# Estimates from a network trained on simulations (not calculations)

At the ML-r2SCAN+rVV10 level, the Ti(0001)–1L BiOBr interface shows an unrelaxed work of separation W_sep of 2.52 J m-2.

At the ML-r2SCAN level, monoclinic GaIn2Nb12B6P3 [P2/m] shows a bulk elastic modulus of 184 GPa.

According to ML-r2SCAN, rhombohedral LiVS2 (lithium vanadium disulfide) [R-3m] has a free-carrier plasma frequency of 0.72 eV.

At the ML-r2SCAN+rVV10 with HSE06 band edges level, a Nb3Au(100) (Pm-3n)/CdF2(110) (Fm-3m) Schottky contact (remark: this method failed a lab check) shows an n-type Schottky barrier height of 0.14 eV.

According to ML-r2SCAN, a (210)-oriented cubic ReLaBa2O6 surface [Fm-3m] has an E_vac − E_F of 2.16 eV.

At the ML-HSE06 level, NaAs4O6Cl [P6/mmm] shows an optical permittivity ε_opt of 3.49.

At the ML-r2SCAN+rVV10 level, triclinic Ba5Fr5Sb2P3Se20 [P-1] shows an average electron effective mass of 1.25 mₑ.

According to ML-r2SCAN, monoclinic Pt6BBi2 [C2/m] has a bulk elastic modulus of 151 GPa.